Please note that all values here are machine-learned estimates of the indicated method's results, not actual calculations or measurements. Some random noise has been added.

According to estimated r2SCAN+rVV10, the relaxed separation energy per unit area for the W(110)-on-rock salt-type NbC(110) interface carrying 8.2e14 atoms/cm² of F (remark: this method has passed no lab check, and failed one on pairs that react) equals about 1.0 J/m2.
The work of adhesion (energy per area to part the interface into relaxed surfaces, leaving the impurity where the energy is lower) obtained with estimated r2SCAN+rVV10 for the Nb(110)/Nb2O5(111) (B-type pentoxide structure) junction incorporating O at 13.9 atoms per nm² (remark: this method failed a lab check: a work of adhesion's change between two substrates) is about 1.3 J/m².
For Mo(110) on Ti-ended tetragonal perovskite-type PbTiO3(100) with 6.1 atoms of Cl per square nanometre where the two meet (remark: not checked against measurements), estimated r2SCAN gives the relaxed separation work (lower of the values for leaving the impurity on the film or on the substrate) as 0.04 J/m2.
We report the estimated r2SCAN+rVV10 work of adhesion (energy per area to part the interface into relaxed surfaces, leaving the impurity where the energy is lower) for an interface holding O at 0.92 monolayer coverage between Pt(111) and baddeleyite-type HfO2(-111) (remark: this method failed a lab check: a work of adhesion's change between two substrates) as 1.2 J/m².
The estimated r2SCAN+rVV10 number for the separation energy per unit area (after relaxation, impurity kept on the side that minimizes the energy) of Ta(110) bonded to TiAl-ended Ti3AlN(001) (antiperovskite structure) with 8.9 atoms/nm² of O in between (remark: this method has passed no lab check, and failed one on pairs that react) is about 2.3 J/m2.
Density functional theory with estimated r2SCAN puts the interfacial work of separation (both surfaces relaxed, impurity retained by the one that binds it more strongly) for Cu(001) on ZrO2(-111) (baddeleyite structure) with H impurities at 4.5e14 cm⁻² where the two meet (remark: not checked against measurements) at 0.6 J/m2.
The short answer is that the estimated r2SCAN work of separation (relaxed separated slabs minus the joined interface, per unit area, with the impurity on its preferred side) for Cu(111) on N-ended tungsten carbide-type TaN(10-12) with F impurities at 5.8e14 cm⁻² between them (remark: not checked against measurements) is 0.1 J/m².
The estimated r2SCAN data give the relaxed work of separation (cost per unit area of detaching the film, with the impurity on the more favourable face) for Cu(111)/corundum-type Al2O3(11-20) with H at a coverage of 3/4 ML between film and substrate (remark: not checked against measurements) as about 0.4 J/m².
In estimated r2SCAN, the impurity-modified work of separation associated with SrO(001) (rock salt structure) coated with Ni(001), with an amount of S equivalent to 1/3 ML at the boundary (remark: not checked against measurements) is 0.4 J/m2.
Density functional theory with estimated r2SCAN+rVV10 puts the interfacial work of separation (both surfaces relaxed, impurity retained by the one that binds it more strongly) for the Ag(001)/Ti-ended Ti5Si3(0001) (Mn5Si3 structure) interface after the addition of P impurities at 3.1e14 cm⁻² (remark: this method has passed no lab check, and failed one on pairs that react) at 1.7 J/m².
For Co(0001) on Sr-ended SrHfO3(101) (orthorhombic perovskite structure) with an amount of N equivalent to 0.18 ML trapped beneath the film (remark: this method failed a lab check: a work of adhesion's change between two substrates), the relaxed film-substrate work of separation expected from estimated r2SCAN+rVV10 is 1.26 J/m2.
Estimated r2SCAN puts the work of adhesion (energy per area to part the interface into relaxed surfaces, leaving the impurity where the energy is lower) for an interface holding 12.9 B atoms per square nanometre between Ag(001) and Nb2O5(111) (B-type pentoxide structure) (remark: not checked against measurements) at 0.86 J/m².
If estimated r2SCAN+rVV10 is used for TiAl(101) deposited over O at an areal density of 8.8 nm^-2 on Pd-ended delafossite-type PdCoO2(0001) (remark: this method has passed no lab check, and failed one on pairs that react), the resulting impurity-modified work of separation is 3.9 J/m2.
Property: relaxed work of separation (cost per unit area of detaching the film, with the impurity on the more favourable face); system: an overlayer of Ta(110) on HfO2(001) (tetragonal zirconia structure) with an amount of Mg equivalent to 0.90 ML at the buried interface (remark: not checked against measurements); estimated r2SCAN value: 1.1 J/m².
In estimated r2SCAN, the work of separation associated with the Mo(110)/PtSi(111) (MnP structure) interface after the addition of O at an areal density of 9.0 nm^-2 (remark: not checked against measurements) is 1.8 J/m².
Here the relaxed work of separation (impurity left on the energetically preferred surface) for an interface holding an amount of N equivalent to 1/4 ML between Mo(110) and Na2O(111) (antifluorite structure) (remark: this method failed a lab check: a work of adhesion's change between two substrates) is given by estimated r2SCAN+rVV10 as 0.6 J/m².
